According to ML-DFT-r2SCAN, Ba2PtSn3 (Fmmm) has an imaginary part of the dielectric constant at a wavelength of 633 nm of 12.8.